These calculated values have been blurred a little, so none is exact

monoclinic hafnium dioxide, defect pair of a vacancy on the O sublattice and an Y-for-Hf substitution; approximate HSE06; ε(0/-) − E_v: 4.49 eV
4H-silicon carbide (P6_3mc), defect pair of a vacancy on the Si sublattice and an O-for-C substitution; approximate HSE06; ε(+/0) − E_v: 0.76 eV
ordered Hf0.5Zr0.5O2 (Pc), defect pair of a Ta-for-Hf substitution and a La-for-Zr substitution, an ordered alloy; approximate HSE06 (remark: the host may rearrange around La_Zr–Ta_Hf(+2)); ε(2+/+) − E_v: 0.66 eV
w-aluminum nitride, defect pair of a Zr-for-Al substitution and a Sc-for-Al substitution; approximate HSE06; ε(0/-) − E_v: 4.65 eV
β-gallia (C2/m), defect pair of a Fe-for-Ga substitution and an Al-for-Ga substitution; approximate HSE06; ε(+/0) − E_v: 1.1 eV
diamond cubic Si (Fd-3m), As on Si's site next to Zn on Si's site; approximate HSE06; ε(+/0) − E_v: -0.15 eV
zinc-blende GaAs (F-43m), Si on As's site next to a vacancy of Ga; approximate HSE06 (remark: Si_As–v_Ga(0) can rearrange into a lower defect; Si_As–v_Ga can rearrange into a lower defect); ε(0/2-) − E_v: 0.42 eV
wurtzite GaN (P63mc), C on Ga's site next to Ge on Ga's site; approximate HSE06 (remark: at or just beyond a band edge in HSE06); ε(+/0) − E_v: 3.69 eV
corundum (aluminium oxide), defect pair of a vacancy on the O sublattice and a C-for-O substitution; approximate HSE06 (remark: the host may rearrange around C_O–v_O(-2)); ε(-/2-) − E_v: 5.3 eV
C-type yttrium(III) oxide, defect pair of a N-for-O substitution and an Al-for-Y substitution; approximate HSE06; ε(0/-) − E_v: 2.91 eV
β-silicon nitride (P6_3/m), defect pair of Si on the N site and a C-for-N substitution; approximate HSE06; ε(0/2-) − E_v: 4.14 eV
InGaZnO4 (IGZO) (P2/m), defect pair of a Sn-for-Ga substitution and a Li-for-Zn substitution, an ordered alloy; approximate HSE06; ε(+/0) − E_v: 0.36 eV
monoclinic ZrO2 (P21/c), C on O's site next to Mg on Zr's site; approximate HSE06; ε(0/2-) − E_v: 3.57 eV